These calculated values have been blurred a little, so none is exact

* monoclinic hafnia [P21/c], S_O–N_i center: approximate HSE06 (remark: S_O–N_i(+3) can rearrange into a lower defect; S_O–N_i can rearrange into a lower defect; N_i can rearrange into a lower defect; a level of S_O–N_i may be missing) binding energy (positive if they attract) (S_O(+2) + N_i(+1) → S_O–N_i(+3)) 0.62 eV